Estimated by a model fitted to DFT

Compound  Method  Remark  Work of separation [J/m²]
La(111) on top of B-ended HfB2(0001) (aluminium diboride type)  estimated r²SCAN+rVV10  this method has passed no lab check, and failed one on pairs that react  4.67
SmRh(100)/NiAl(111)  estimated r²SCAN+rVV10  -  4.4
Zr9S2(001)/Ca4P2O(001)  estimated r²SCAN+rVV10  this method failed a lab check: work of separation  1.76
InN(10-10)/BaH2(001)  estimated r²SCAN+rVV10  -  1.3